# Values estimated by a neural network for possibly hypothetical materials

BaAg2MgV2O8 (P-3), Ho on Ag's site by ML-r²SCAN with HSE06 band edges (remark: further charges may be stable; 4f levels left out) -> charge-state transition level (+1/0) referenced to the VBM 3.56 eV
In3AlP4 (P-43m), interstitial P by ML-HSE06 hybrid DFT (remark: further charges may be stable) -> charge-state transition level (+1/0) referenced to the VBM 1.13 eV
Cu2CdSiSe2S2 (C2), Ga on Cd's site by ML-DD-RSH-CAM (remark: further charges may be stable) -> charge-state transition level (+1/0) referenced to the VBM 2.06 eV
CsRbS (Pnma), S on Cs's site by ML-HSE06 hybrid DFT (remark: further charges may be stable) -> charge-state transition level (+1/0) referenced to the VBM 0.83 eV
Ca1 Mg1 Si1 (Pnma), antimony atom occupying a silicon lattice site by ML-r²SCAN with HSE06 band edges (remark: further charges may be stable) -> charge-state transition level (+1/0) referenced to the VBM 0.27 eV
Cu1 Ge1 Se7 Y3 (P6_3), silicon atom occupying a germanium lattice site by ML-HSE06 hybrid DFT (remark: further charges may be stable) -> charge-state transition level (+1/0) referenced to the VBM 0.01 eV
Al2MoO6 (P42/mnm), F on O's site by ML-HSE06 hybrid DFT (remark: further charges may be stable) -> charge-state transition level (+1/0) referenced to the VBM 1.78 eV
K1 Nd1 S2 (R-3m), iron atom occupying a neodymium lattice site by ML-HSE06 hybrid DFT (remark: further charges may be stable; 4f levels left out) -> charge-state transition level (+1/0) referenced to the VBM 0.15 eV
Cu2S (P43212), interstitial Ru by ML-r²SCAN with HSE06 band edges (remark: further charges may be stable) -> charge-state transition level (+1/0) referenced to the VBM 0.71 eV
MgZnSeS (P3m1), V on Mg's site by ML-HSE06 hybrid DFT (remark: further charges may be stable) -> charge-state transition level (+1/0) referenced to the VBM 1.74 eV
ordered Ba0.4Sr0.6HfV2O8 (P4/mmm), nitrogen atom occupying an oxygen lattice site by ML-HSE06 hybrid DFT (remark: further charges may be stable) -> charge-state transition level (+1/0) referenced to the VBM 1.30 eV
Ca1 Mo1 O4 (I4_1/a), tin atom occupying a molybdenum lattice site by ML-r²SCAN with HSE06 band edges (remark: further charges may be stable) -> charge-state transition level (+1/0) referenced to the VBM 1.64 eV